Formula & Method & Remark & Density ρ [g/cm3] \\
\hline
a-Sb0.36Ge0.34Se0.17In0.13 & ML-r2SCAN+rVV10 & a learned potential made the glass & 5.74 \\
Ni0.58W0.31Ir0.11 metallic glass & ML-r²SCAN & a learned potential made the glass & 14.73 \\
a-Se0.57Si0.36As0.07 & ML-r2SCAN+rVV10 & a learned potential made the glass & 3.31 \\
amorphous Si40Mo25Sr24Lu11 oxide & ML-r2SCAN+rVV10 & a learned potential made the glass & 4.41 \\
a-Te0.65S0.35 & ML-r2SCAN+rVV10 & a learned potential made the glass & 4.84 \\
a-Zn0.38Ge0.28W0.26Ga0.08O1.84 & ML-r2SCAN+rVV10 & a learned potential made the glass & 5.37 \\
a-Zn0.77Mg0.21Sn0.02Ox & ML-r2SCAN+rVV10 & a learned potential made the glass & 5.02 \\
a-Si0.52B0.24Al0.24O1.76 & ML-r2SCAN+rVV10 & a learned potential made the glass & 2.24 \\
a-B0.45Zn0.31Ta0.24O1.59 & ML-r2SCAN+rVV10 & a learned potential made the glass & 5.02 \\
amorphous Sn49Zn25In22Ge4 oxide & ML-r2SCAN+rVV10 & a learned potential made the glass & 6.42 \\
a-Ni0.5Ir0.36N0.08Ga0.06 & ML-r²SCAN & a learned potential made the glass & 13.93 \\
a-Ta0.8Zr0.2Ox & ML-r2SCAN+rVV10 & a learned potential made the glass & 7.23 \\